Estimated by a model fitted to DFT

compound, theory, remark, W_sep [J m-2]
hexagonal Hf5Al3N(10-10)/rhombohedral NaInSe2(10-14), surrogate r2SCAN+rVV10, this method failed a lab check: work of separation, 1.7
tetragonal Pt2Si(100)/orthorhombic CaSnO3(001), surrogate r2SCAN+rVV10, this method failed a lab check: work of separation, 1.8
rhombohedral Ti2O3(11-20)/hexagonal Ru2B3(10-12), surrogate r2SCAN+rVV10, -, 2.5
fcc Cu(100)/tetragonal ZrH2(101), surrogate r2SCAN+rVV10, -, 2.5
NaCl-type TbAs(100)/NaCl-type InTe(110), surrogate r2SCAN+rVV10, -, 0.6
hexagonal Mg(10-10)/orthorhombic SrSn(001), surrogate r2SCAN+rVV10, -, 1
P63/mmc Ti2AlC(0001) on Fddd Ag2SO4(011), surrogate r2SCAN+rVV10, this method failed a lab check: work of separation, 3
I4/mcm Zr2Ni(110) on P-4m2 Si3Ge(210) [diamond structure (310)], surrogate r2SCAN+rVV10, this method failed a lab check: work of separation, 3.9